These calculated values have been blurred a little, so none is exact.

In the approximate r2SCAN+rVV10 with HSE06 band edges description of C2/c ZrMo2O8(001) on P-62m CaP(10-10), the valence offset (film less substrate) is about -4.2 eV.
Method: approximate r²SCAN; property: top of the highest hop in which the guest moves; structure: diffusion of the Sc_Zr-V_Zr complex in monoclinic ZrO2 (5- charge state) (remark: The guest and the vacancy have formal charges of one sign, so they may repel, and be kept together only by the definition); value: 2.49 eV.
For the work of separation for P-6m2 WC (10-10) on an Imma Zn2SnO4 (010) [spinel (110)] substrate (remark: this method failed a lab check: work of separation), the approximate r2SCAN+rVV10 value is 2.03 J/m².
Q: What is the approximate r2SCAN+rVV10 with HSE06 band edges conduction offset (film less substrate) for the P63/mmc MoSe2 (0001)/P212121 KAs (010) interface? A: -0.94 eV.
Method: approximate r2SCAN+rVV10 with HSE06 band edges; property: hole barrier from the lower sheet into the upper; structure: the 2D heterostructure WSe2/PtSeS (remark: this method failed a lab check: barrier for holes); value: -1.40 eV.
The approximate HSE functional places the binding energy (positive if they attract) (Fermi level at the host's own trapped hole's level) for Ge at the Zr position adjacent to Si at the Zr position (Ge_Zr–Si_Zr) in baddeleyite (ZrO2) at about -0.20 eV.
When As at the Si position adjacent to Cl at the C position (As_Si–Cl_C) in 4H-SiC is treated with approximate r²SCAN, the transition level above valence band (+1/0) is 2.49 eV.
When antisite O on the N sublattice adjacent to a missing N atom (O_N–V_N) in sinoite (Si2N2O) (remark: O_N–v_N(-4) may not be converged; at or just beyond a band edge in HSE06) is treated with approximate HSE, the transition level above valence band (-2/-4) is about 6.12 eV.
Estimated segregation energy at the deepest site for the Ru host with Zr solute at T = 850 K (approximate r²SCAN): -1.12 eV.
Our approximate HSE estimate of the binding energy (positive if they attract) (between neutral defects) for a missing N atom adjacent to a H interstitial defect (V_N–H_i) in h-BN is 4.30 eV.
For the Cmcm InPO4 (010)/Fm-3m CaO (100) interface, approximate r2SCAN+rVV10 with HSE06 band edges gives the valence offset (film less substrate) as -3.1 eV.
For As migration by the interstitial mechanism in Cu2O (Pn-3m, cuprite, charge -1) (remark: The lowest form's or the saddle's largest moves, in the smaller cell and then in HSE06, add up to over 0.8 Å, so HSE06's value is less sure), approximate HSE gives the migration barrier (in all three dimensions) as 0.40 eV.
